LaBiCu2O2Se2 in #99, Mg incorporated on the Cu sublattice (Mg_{Cu}); ML-HSE06 (remark: further charges may be stable); (0/+) level relative to the valence band maximum: 1.02 eV
La9Sc6Te6PdS7 in #164; ML-r2SCAN; formation energy: -1.88 eV per atom
Pnma GdAlO3(001) on F-43m InP(100); ML-r²SCAN+rVV10 (remark: this method failed a lab check); work of separation per unit area: 1.00 J/m^2
Al0.6875In0.3125Sb/InSb0.8125P0.1875, pseudomorphic on InAs(001); ML-HSE06+SOC (remark: this method failed a lab check); conduction-band offset (InP0.1875Sb0.8125 minus In0.3125Al0.6875Sb): -0.79 eV
Mg2VN3 in #36, Se incorporated on the N sublattice (Se_{N}); ML-HSE06 (remark: further charges may be stable); (0/+) level relative to the valence band maximum: 2.08 eV
a-(TiO2)0.76(ZrO2)0.17(GeO2)0.07; ML-r²SCAN+rVV10 (remark: a learned potential made the glass); Young's modulus of elasticity: 122 GPa
amorphous Sb66Al26Sr8 oxynitride with 23% N; ML-r2SCAN (remark: a learned potential made the glass); predicted E_gap (incl. tail states): 2.27 eV
Lu2O3(110)/AlTaO4(010) heterostructure, fit 2; ML-r²SCAN+rVV10 with HSE06 band edges; valence-band offset (Lu2O3 minus AlTaO4): 0.16 eV
Ni3CoO6 in R3; ML-r2SCAN; bulk modulus B0: 234 GPa
a-(HfO2)0.758(Ta2O5)0.161(Al2O3)0.081; ML-r²SCAN+rVV10 (remark: a learned potential made the glass); Young's modulus of elasticity: 136 GPa
interface between NbZn3 and c-BN(110); ML-r2SCAN; interface energy E_int: 3.73 J/m^2
BaZnF4(010) deposited on tetragonal HfO2(001); ML-r²SCAN+rVV10 (remark: this method failed a lab check); work of separation per unit area: 0.82 J/m^2